Calculated results with some random noise added

{"compound": "sapphire (Al2O3)", "system": "C-on-O substitution next to substitutional Y on the Al site", "method": "approximate HSE06", "remark": "C_O–Y_Al(+4) may not be converged; the host may rearrange around C_O–Y_Al(+4)", "transition level above valence band (+4/+3) [eV]": 2.06}
{"compound": "bulk 2H-MoS2", "system": "Re at a Mo site", "method": "approximate HSE06", "remark": "the donor level of Re_Mo is probably too deep; at or just beyond a band edge in HSE06", "0/-1 ionization level above the VBM [eV]": 0.91}
{"compound": "cubic diamond (C)", "system": "substitutional germanium on the carbon sublattice paired with phosphorus substituting for carbon", "method": "approximate HSE06", "remark": "at or just beyond a band edge in HSE06", "thermodynamic 0/-1 level above the valence band [eV]": 5.21}
{"compound": "hexagonal La2O3", "system": "substitutional Al on the La sublattice", "method": "approximate HSE06", "+1/0 ionization level above the VBM [eV]": 0.77}
{"compound": "wurtzite AlN", "space_group": "P63mc", "system": "nearest-neighbor pair of an extra, interstitial nitrogen atom and germanium replacing an aluminum atom", "method": "approximate HSE06", "remark": "the host may rearrange around Ge_Al–N_i(-4); Ge_Al–N_i(-4) may not be converged", "-2/-4 level, VBM-referenced [eV]": 5}
{"compound": "wurtzite GaN", "system": "vacancy on the N site beside As in place of one N atom", "method": "approximate HSE06", "thermodynamic +1/0 level above the valence band [eV]": 3.09}
{"compound": "monoclinic HfO2", "system": "In on Hf's site", "method": "approximate HSE06", "remark": "the host may rearrange around In_Hf(+1)", "position of the +1/0 level above the VBM [eV]": 0.95}
{"compound": "HfZrO4", "space_group": "Pc", "system": "Sr at a site normally held by Hf adjacent to C at a site normally held by O, an ordered alloy", "method": "approximate HSE06", "thermodynamic -2/-3 level above the valence band [eV]": 3.72}
{"compound": "diamond cubic Si", "space_group": "Fd-3m", "system": "Al_Si-S_Si pair", "method": "approximate HSE06", "remark": "at or just beyond a band edge in HSE06", "ε(0/-1) above the valence band maximum [eV]": 0.95}
{"compound": "BN", "space_group": "F-43m", "system": "O_N-V_B pair", "method": "approximate HSE06", "0/-1 level, VBM-referenced [eV]": 1.89}
{"compound": "argutite (GeO2)", "system": "nearest-neighbor pair of substitutional nitrogen on the oxygen sublattice and aluminum at a germanium site", "method": "approximate HSE06", "thermodynamic -1/-2 level above the valence band [eV]": 3}
{"compound": "bixbyite Y2O3", "system": "calcium on the yttrium site next to a hydrogen interstitial", "method": "approximate HSE06", "ε(0/-2) referenced to the valence band edge [eV]": 3.99}
{"compound": "cubic GaP", "system": "complex of cadmium on the gallium site and a gallium vacancy", "method": "approximate HSE06", "remark": "Cd_Ga–v_Ga can rearrange into a lower defect", "E(-3/-4) − E_VBM [eV]": 1.67}
{"compound": "cubic CdTe", "system": "F atom occupying a Te site", "method": "approximate HSE06", "transition level above valence band (+1/-1) [eV]": 1.16}
{"compound": "alpha-quartz SiO2", "system": "boron in place of one silicon atom beside an aluminum atom occupying a silicon site", "method": "approximate HSE06", "remark": "the host may rearrange around Al_Si–B_Si(0)", "transition level above valence band (0/-1) [eV]": 2.22}
{"compound": "2H-WSe2", "space_group": "P63/mmc", "system": "H_i-H_i pair", "method": "approximate HSE06", "+2/0 level, VBM-referenced [eV]": -0.37}